Surrogate-model predictions for known or invented materials:

With ML-r2SCAN+rVV10, we obtain for Tl<sub>2</sub>SiS<sub>3</sub> (space group P-1) (remark: without LO-TO splitting) a highest optical phonon frequency at Γ of 562 cm-1.
Calculations on LiMgGaF<sub>6</sub> (space group P-31c) with ML-r2SCAN meta-GGA (remark: without LO-TO splitting) yield a highest optical phonon frequency at Γ of 597 cm-1.
With ML-r2SCAN+U, we obtain for La<sub>3</sub>Mn<sub>3</sub>Fe<sub>3</sub>NiSb<sub>2</sub>O<sub>24</sub> (space group P1) (remark: without LO-TO splitting) a highest optical phonon frequency at Γ of 753 cm-1.
With ML-r2SCAN meta-GGA, we obtain for Cs<sub>3</sub>GdSc<sub>2</sub>O<sub>6</sub> (space group C2/m) (remark: without LO-TO splitting) a highest optical phonon frequency at Γ of 537 cm-1.
With ML-r2SCAN meta-GGA, we obtain for Mg<sub>3</sub>Ti<sub>15</sub>AlS<sub>30</sub> (space group R-3m) (remark: without LO-TO splitting) a highest optical phonon frequency at Γ of 420 cm-1.
Calculations on Ba<sub>2</sub>MgNiSe<sub>4</sub>O<sub>12</sub> (space group C2/c) with ML-r2SCAN meta-GGA (remark: without LO-TO splitting) yield a highest optical phonon frequency at Γ of 854 cm-1.
With ML-r2SCAN meta-GGA, we obtain for NaSbF4 (space group P213) (remark: without LO-TO splitting) a highest optical phonon frequency at Γ of 547 cm-1.
Calculations on Fe<sub>4</sub>Nb<sub>2</sub>O<sub>9</sub> (space group Cc) with ML-r2SCAN+U (remark: without LO-TO splitting) yield a highest optical phonon frequency at Γ of 780 cm-1.
Calculations on BaRh<sub>2</sub>B<sub>2</sub> (space group Fddd) with ML-r2SCAN meta-GGA (remark: without LO-TO splitting) yield a highest optical phonon frequency at Γ of 697 cm-1.
With ML-r2SCAN+U, we obtain for NiSnTeO<sub>6</sub> (space group P-31c) (remark: without LO-TO splitting) a highest optical phonon frequency at Γ of 737 cm-1.
Calculations on K<sub>5</sub>Cr<sub>2</sub>MoF<sub>19</sub> (space group C2) with ML-r2SCAN+U (remark: without LO-TO splitting) yield a highest optical phonon frequency at Γ of 722 cm-1.
Calculations on CeSn2O6 (space group R-3m) with ML-r2SCANh (remark: without LO-TO splitting) yield a highest optical phonon frequency at Γ of 685 cm-1.
Calculations on Ta<sub>2</sub>PtS<sub>6</sub> (space group Imma) with ML-r2SCAN+U (remark: without LO-TO splitting) yield a highest optical phonon frequency at Γ of 408 cm-1.
With ML-r2SCANh, we obtain for Sr3Tl2O6 (space group R-3) (remark: without LO-TO splitting) a highest optical phonon frequency at Γ of 525 cm-1.
With ML-r2SCAN+U, we obtain for CuFeCr<sub>4</sub>O<sub>8</sub> (space group F-43m) (remark: without LO-TO splitting) a highest optical phonon frequency at Γ of 670 cm-1.
Calculations on CdCN<sub>3</sub>H<sub>6</sub>Cl<sub>3</sub> (space group C2/c) with ML-r2SCAN+rVV10 (remark: without LO-TO splitting) yield a highest optical phonon frequency at Γ of 3626 cm-1.